Neural-network predictions for possibly hypothetical materials:

We ran ML-r2SCAN+rVV10 on Ba3InSe4F [I4/mcm, No. 140] and found that its elastic modulus c13 is 26 GPa.

We ran ML-r²SCAN on BaAuGa2Al [Imm2, No. 44] and found that its elastic modulus c13 is 50 GPa.

When Ba2CoAgN [P4/mmm, No. 123] is calculated with ML-r²SCAN, the elastic modulus c13 is 19 GPa.

We ran ML-r²SCAN on Zr2WN [P2/m, No. 10] and found that its elastic modulus c13 is 127 GPa.

We ran ML-r²SCAN on Li3SrSiO3N [P-1, No. 2] and found that its elastic modulus c13 is 51 GPa.

We ran ML-r²SCAN on La2Ag3Au [Pmm2, No. 25] and found that its elastic modulus c13 is 49 GPa.

We ran ML-r²SCAN on La2B8Te15 [P21, No. 4] and found that its elastic modulus c13 is 15 GPa.

When Zr4C2PSn [P-6m2, No. 187] is calculated with ML-r²SCAN, the elastic modulus c13 is 90 GPa.